According to ML-r2SCAN meta-GGA, NbCoNiB in R-3m has a maximum phonon gap of 180 cm-1.
At the ML-r²SCAN with HSE06 band edges level, V on Zn's site in Zn2OS in I-42d (in the growth that favours it most) (remark: further charges may be stable) shows a formation energy E_f of the defect with charge +1 for a Fermi level at the top of the valence band of -0.56 eV.
At the ML-r2SCAN meta-GGA level, La3TiNi2 in Pmc21 shows a ratio of bulk modulus to shear modulus of 3.28.
According to ML-r²SCAN+rVV10, Rh(001) bonded to Ni2Si(210) (Co2Si type) has an equilibrium interfacial distance d_0 of 1.55 Å.
According to ML-r2SCAN meta-GGA, La2Co2Ga2C in C2/m has a cohesive energy (E_coh) of 4.83 eV/atom.
At the ML-r2SCAN meta-GGA level, YbPdSb in F-43m shows a DOS at E_F with SOC of 1.99 per eV per atom.
According to ML-r2SCAN meta-GGA, Ba6LuGa(BO3)6 in R-3 (at 300 kelvin) has a frequency ω at which the normalized cumulative κ_L reaches 90% of 111 cm-1.
At the ML-r²SCAN+U level, Pb2MnReO6 in I4mm shows a Θ_CW of -42 K.